# Machine-learning estimates for materials that may not exist (not simulated directly)

ML-r2SCAN+rVV10 run on amorphous Ge94Nb6 oxide (remark: a learned potential made the glass) finished: elastic modulus = 43 GPa
ML-DFT-r2SCAN run on amorphous Si0.86Y0.14O1.93 (remark: a learned potential made the glass) finished: ΔE_form = -3.0 eV per atom
ML-DFT-r2SCAN run on rhombohedral Pt3Ga2 (space group R-3m), (10-11) surface plane finished: work function φ = 4.9 eV
ML-r2SCAN with hybrid band edges run on InSb with an a-Hf2Tm2O7 overlayer (remark: a learned potential made the glass; this method failed a lab check; 4f levels left out) finished: ΔE_c (barrier for electrons) = 3.3 eV
ML-DFT-r2SCAN run on hexagonal LiYC (space group P63mc) finished: bulk modulus K = 77 GPa
ML-HSE06 + SOC run on Al0.5Ga0.5As0.1875Sb0.8125/GaSb on In0.9375Ga0.0625P(001) (remark: this method failed a lab check) finished: conduction band lineup (second layer measured from the first layer) = -0.1 eV
ML-r2SCAN+rVV10 with HSE06 band edges run on CaGa4O7(100) with a ZrSiSe(001) overlayer (remark: this method failed a lab check) finished: n-SBH = 1.7 eV
ML-r2SCAN with HSE06 band edges run on interface between NbIr and Si(111), with Be segregated at the interface (remark: this method failed a lab check) finished: n-SBH = 0.6 eV
ML-r2SCAN+rVV10 run on RbHoO2(0001) grown on Ge(110), coincidence cell 2 (remark: this method failed a lab check) finished: work of interfacial separation = 0.4 J m-2
ML-DFT-r2SCAN run on SmSc5Au4 (space group P4/m) finished: room-temperature resistivity = 73 μΩ cm
ML-r2SCAN+rVV10 with HSE06 band edges run on InAs(110) with a Pt6Si5(001) overlayer (remark: this method failed a lab check) finished: n-SBH = -0.3 eV
ML-DFT-r2SCAN run on cubic Tb8Y4Co3Ag2Pd (space group F-43m) finished: plasma frequency = 1.5 eV
ML-DFT-r2SCAN run on monoclinic BaH2O4 (space group P21/m), (1 0 -2) surface plane finished: VBM depth below vacuum = 5.3 eV
ML-DFT-r2SCAN run on amorphous Ni0.31Si0.69 (remark: a learned potential made the glass; the modulus is about 15% above a fully relaxed glass's) finished: elastic modulus = 123 GPa
ML-DFT-r2SCAN run on cubic Ta2Pd21N6 (space group Fm-3m) finished: heat of formation = -0.1 eV per atom
ML-DFT-r2SCAN run on Fe4Tc (space group P42/mmc), (114) surface finished: surface energy σ = 2.6 J m-2